Machine-learning estimates, not calculations

ML-estimated r2SCAN+rVV10 gives the BaNbO₃(110)/Ca₃PN(110) interface (remark: this method failed a lab check: work of separation) a W_sep of 0.71 J/m^2. ML-estimated r2SCAN+rVV10 gives the ScRh₃(100)/ErMg(100) interface a W_sep of 4.58 J/m^2. ML-estimated r2SCAN+rVV10 gives P-6m2 TaN(11-20) on Im-3m Li(110) a W_sep of 2.55 J/m^2. ML-estimated r2SCAN+rVV10 gives the Ac(111)/hexagonal NbN(101̄0) interface a W_sep of 2.74 J/m^2. ML-estimated r2SCAN+rVV10 predicts that the Mo₃B₂(100)/Sr₂In₂O₅(100) interface (remark: this method failed a lab check: work of separation) has a W_sep of 4.23 J/m^2. ML-estimated r2SCAN+rVV10 gives Fm-3m LaMg3(110) on P4/mmm TiAl(001) a W_sep of 2.68 J/m^2. ML-estimated r2SCAN+rVV10 gives 6H SiC(0001)B on Fm-3m Li2O(111) a W_sep of 2.02 J/m^2. ML-estimated r2SCAN+rVV10 predicts that Co(0001) on top of B-terminated MgB₂(0001) (remark: this method has passed no lab check, and failed one on pairs that react) has a W_sep of 5.24 J/m^2. ML-estimated r2SCAN+rVV10 gives the AuSn₄(001)/RuO₂(100) interface a W_sep of 1.37 J/m^2. ML-estimated r2SCAN+rVV10 gives the TaSi₂(101̄1)/AlF₃(011̄2) interface (remark: this method failed a lab check: work of separation) a W_sep of 0.52 J/m^2. ML-estimated r2SCAN+rVV10 gives the cubic TaN(100)/Mo(111) interface a W_sep of 3.51 J/m^2. ML-estimated r2SCAN+rVV10 predicts that the Cu(100)/LaOS(110) interface (remark: this method failed a lab check: work of separation) has a W_sep of 1.1 J/m^2. ML-estimated r2SCAN+rVV10 predicts that the Ti₂GaN(0001)/ZnP₂(001) interface (remark: this method failed a lab check: work of separation) has a W_sep of 2.78 J/m^2. ML-estimated r2SCAN+rVV10 predicts that P63/mmc Er(10-10) on P-62m TaN(10-10) has a W_sep of 4.09 J/m^2. ML-estimated r2SCAN+rVV10 predicts that the CaGeN₂(100)/KErTe₂(101̄1) interface has a W_sep of 0.85 J/m^2. ML-estimated r2SCAN+rVV10 gives Fd-3m Bi2Ir2O7(100) on Fd-3m LaNi2(100) a W_sep of 4.87 J/m^2. ML-estimated r2SCAN+rVV10 predicts that the Zr₅Ge₃(0001)/NaYS₂(0001) interface (remark: this method failed a lab check: work of separation) has a W_sep of 1.26 J/m^2. ML-estimated r2SCAN+rVV10 gives the Hf₃Si₂(100)/TaC(100) interface a W_sep of 2.83 J/m^2. ML-estimated r2SCAN+rVV10 predicts that the La₂Hf₂O₇(110)/LaCrO₃(001) interface has a W_sep of 1.16 J/m^2. ML-estimated r2SCAN+rVV10 gives the PdCu₃(110)/CsICl₂(101̄1) interface (remark: this method failed a lab check: work of separation) a W_sep of 1.62 J/m^2. ML-estimated r2SCAN+rVV10 gives the YRh₂(100)/MoC(101̄0) interface a W_sep of 4.11 J/m^2. ML-estimated r2SCAN+rVV10 predicts that the TiRu(100)/ErMg(110) interface has a W_sep of 3.92 J/m^2. ML-estimated r2SCAN+rVV10 gives the Si(111)/HfSiO₄(101) interface a W_sep of 1.08 J/m^2. ML-estimated r2SCAN+rVV10 predicts that V(110) on Al2SiO5(101) (andalusite structure) (remark: this method failed a lab check: a work of adhesion's change between two substrates) has a W_sep of 1.83 J/m^2.